Estimated by a model fitted to DFT

| Formula | Theory | Remark | Work of separation [J/m²] |
|---|---|---|---|
| Sr2Nb5O9 (001)/ditungsten boride (211) | ML-predicted r²SCAN+rVV10 | - | 2.11 |
| triclinic HZO (110) [baddeleyite (110)]/potassium fluoride (100) | ML-predicted r²SCAN+rVV10 | - | 0.84 |
| B13C2 (01-12)/Zr3Si (110) | ML-predicted r²SCAN+rVV10 | - | 5.03 |
| copper (110)/NdZn (110) | ML-predicted r²SCAN+rVV10 | - | 2.8 |
| copper (111)/neodymium monoselenide (100) | ML-predicted r²SCAN+rVV10 | - | 1.66 |
| R-3m NaInSe2(10-14) on I-42d CdSnAs2(110) | ML-predicted r²SCAN+rVV10 | - | 0.55 |
| Ca(111) on GaPO4(01−12) (berlinite structure) | ML-predicted r²SCAN+rVV10 | this method failed a lab check: a work of adhesion's change between two substrates | 2.49 |
| PtIn2 (111)/Cr3C (010) | ML-predicted r²SCAN+rVV10 | - | 3.31 |
| P-3m1 ZrTe2(0001) on Fm-3m LiF(100) | ML-predicted r²SCAN+rVV10 | this method failed a lab check: work of separation | 0.2 |
| trinickel diselenide (10-11)/CoGa (110) | ML-predicted r²SCAN+rVV10 | - | 1.86 |
| Au(001) on SrSnO3(001) (orthorhombic perovskite structure) | ML-predicted r²SCAN+rVV10 | this method failed a lab check: a work of adhesion's change between two substrates | 1.24 |
| tellurium trioxide (01-12)/yttrium chromite (100) | ML-predicted r²SCAN+rVV10 | - | 2.66 |
| CoSn (0001)/titanium ditelluride (0001) | ML-predicted r²SCAN+rVV10 | - | 0.91 |
| Nb3S4 (11-20)/hafnium dihydride (101) | ML-predicted r²SCAN+rVV10 | - | 1.47 |
| P63/mmc Ta4AlC3(0001) on Fd-3m LaRh2(100) | ML-predicted r²SCAN+rVV10 | - | 4.15 |
| Fm-3m Fe3Al(110) on C2/m MgV2O6(001) | ML-predicted r²SCAN+rVV10 | this method failed a lab check: work of separation | 1.93 |
| tin selenide (010) (Cmcm)/RbHoSe2 (10-11) | ML-predicted r²SCAN+rVV10 | - | 0.34 |
| Ba3SnO (100)/scandium arsenide (100) | ML-predicted r²SCAN+rVV10 | - | 1.21 |
| P6/mmm FeSn(0001) on P63/mmc Ti(0001) | ML-predicted r²SCAN+rVV10 | - | 4.31 |
| Sr(001) on V-ended VB2(0001) (aluminium diboride structure) | ML-predicted r²SCAN+rVV10 | this method has passed no lab check, and failed one on pairs that react | 1.61 |
| Mo3B2 (100)/MgAu (111) | ML-predicted r²SCAN+rVV10 | - | 2.68 |
| copper (100)/cubic cadmium selenide (110) | ML-predicted r²SCAN+rVV10 | this method failed a lab check: work of separation | 1.35 |
| cubic boron nitride (110)/copper germanium selenide (010) | ML-predicted r²SCAN+rVV10 | - | 0.3 |
| dysprosium (0001)/Sc4C3 (110) | ML-predicted r²SCAN+rVV10 | this method failed a lab check: work of separation | 2.57 |
| ZrRh3 (100)/praseodymium oxyiodide (001) | ML-predicted r²SCAN+rVV10 | this method failed a lab check: work of separation | 1 |
| dinickel silicide (001)/V6Si5 (010) | ML-predicted r²SCAN+rVV10 | - | 4.47 |
| PdCoO2 (01-15)/BaAgSb (0001) | ML-predicted r²SCAN+rVV10 | this method failed a lab check: work of separation | 1.44 |
| P63/mmc Cd(0001) on Fm-3m ScB12(110) | ML-predicted r²SCAN+rVV10 | - | 1.67 |
| pentatungsten trisilicide (110)/cadmium tin phosphide (110) | ML-predicted r²SCAN+rVV10 | this method failed a lab check: work of separation | 2.76 |
| cubic tantalum nitride (100)/chromium disilicide (10-10) | ML-predicted r²SCAN+rVV10 | this method failed a lab check: work of separation | 3.17 |
| P3121 BeF2(01-11) on I-42d CuInSe2(110) | ML-predicted r²SCAN+rVV10 | - | 0.5 |
| tetragonal barium titanate (210)/strontium pyroniobate (010) | ML-predicted r²SCAN+rVV10 | - | 0.98 |